ML estimates for real and hypothetical materials

Calculations on KLi2U2Tl2S8 in P4/nmm with ML-DFT-r2SCAN yield an isochoric specific heat capacity (298 K) of 0.290 kJ/(kg K). Calculations on Sr3Ba2 in R-3, rhombohedral with ML-DFT-r2SCAN yield an isochoric specific heat capacity (298 K) of 0.254 kJ/(kg K). Calculations on Sn2SrF6 in P-1, triclinic with ML-DFT-r2SCAN yield an isochoric specific heat capacity (298 K) of 0.462 kJ/(kg K). With ML-r²SCAN+rVV10, we obtain for disodium ditelluride in C2, monoclinic an isochoric specific heat capacity (298 K) of 0.322 kJ/(kg K). With ML-r²SCAN+U, we obtain for LiV2O4 in R-3m, rhombohedral an isochoric specific heat capacity (298 K) of 0.748 kJ/(kg K). With ML-r²SCAN+U, we obtain for BaMn3(ScO4)3 in P-1, triclinic an isochoric specific heat capacity (298 K) of 0.571 kJ/(kg K). With ML-DFT-r2SCAN, we obtain for TlGa2S3 in P-3m1, trigonal an isochoric specific heat capacity (298 K) of 0.308 kJ/(kg K). Calculations on Li6Mg2(CO3)4(SO4) in Fd-3, cubic with ML-DFT-r2SCAN yield an isochoric specific heat capacity (298 K) of 1.05 kJ/(kg K). With ML-DFT-r2SCAN, we obtain for Zr(PO4)F in C2/m, monoclinic an isochoric specific heat capacity (298 K) of 0.578 kJ/(kg K). With ML-DFT-r2SCAN, we obtain for MgGe4O9 in P321 an isochoric specific heat capacity (298 K) of 0.536 kJ/(kg K). With ML-DFT-r2SCAN, we obtain for K4TeO5 in I4/m, tetragonal an isochoric specific heat capacity (298 K) of 0.578 kJ/(kg K). With ML-DFT-r2SCAN, we obtain for K6CaZn2O6 in P21/c, monoclinic an isochoric specific heat capacity (298 K) of 0.669 kJ/(kg K). Calculations on SiAgSb2At3Au2 in P-1, triclinic with ML-r²SCAN+rVV10 yield an isochoric specific heat capacity (298 K) of 0.155 kJ/(kg K). Calculations on LiZnBTa2O8 in P-1, triclinic with ML-DFT-r2SCAN yield an isochoric specific heat capacity (298 K) of 0.392 kJ/(kg K). With ML-r²SCAN+rVV10, we obtain for BaHF in Amm2 an isochoric specific heat capacity (298 K) of 0.351 kJ/(kg K). Calculations on TKP in P63, hexagonal with ML-DFT-r2SCAN yield an isochoric specific heat capacity (298 K) of 0.722 kJ/(kg K). With ML-r²SCAN+U, we obtain for Rb2CoSiO4 in C2/m, monoclinic an isochoric specific heat capacity (298 K) of 0.478 kJ/(kg K). With ML-DFT-r2SCAN, we obtain for Y2Pd2O5 in P42/m an isochoric specific heat capacity (298 K) of 0.378 kJ/(kg K). Calculations on NaCeInWO6 in P21, monoclinic with ML-r²SCAN+U yield an isochoric specific heat capacity (298 K) of 0.365 kJ/(kg K). Calculations on Co2(AsO4)F in P21/m, monoclinic with ML-r²SCAN+U yield an isochoric specific heat capacity (298 K) of 0.554 kJ/(kg K). Calculations on CsMg4SbTe3 in R32, rhombohedral with ML-r²SCAN+rVV10 yield an isochoric specific heat capacity (298 K) of 0.288 kJ/(kg K). Calculations on KRbMg2Si4O10F2 in C2/m with ML-DFT-r2SCAN yield an isochoric specific heat capacity (298 K) of 0.707 kJ/(kg K). Calculations on SiF4 in P21/c with ML-r²SCAN+U+rVV10 yield an isochoric specific heat capacity (298 K) of 0.843 kJ/(kg K). Calculations on Cu2HgSnTe3S in C2, monoclinic with ML-r²SCAN+rVV10 yield an isochoric specific heat capacity (298 K) of 0.222 kJ/(kg K). With ML-DFT-r2SCAN, we obtain for Li3InH6 in P21/c, monoclinic an isochoric specific heat capacity (298 K) of 0.913 kJ/(kg K). With ML-DFT-r2SCAN, we obtain for InV3O9 in C2/c, monoclinic an isochoric specific heat capacity (298 K) of 0.569 kJ/(kg K). With ML-r²SCAN+rVV10, we obtain for Mg28Sb15AuSe7S2 in C2/c, monoclinic an isochoric specific heat capacity (298 K) of 0.371 kJ/(kg K). With ML-DFT-r2SCAN, we obtain for NdAl3(BO3)4 in R32 an isochoric specific heat capacity (298 K) of 0.632 kJ/(kg K). Calculations on Be5CdTe6 in C2/m, monoclinic with ML-DFT-r2SCAN yield an isochoric specific heat capacity (298 K) of 0.281 kJ/(kg K). Calculations on Ge2O3F2 in P-1, triclinic with ML-DFT-r2SCAN yield an isochoric specific heat capacity (298 K) of 0.550 kJ/(kg K). Calculations on SrAlAgSe2S in Cmcm, orthorhombic with ML-DFT-r2SCAN yield an isochoric specific heat capacity (298 K) of 0.341 kJ/(kg K). Calculations on Be2Al4Cr2Te2Se9 in I41/a, tetragonal with ML-r²SCAN+rVV10 yield an isochoric specific heat capacity (298 K) of 0.355 kJ/(kg K).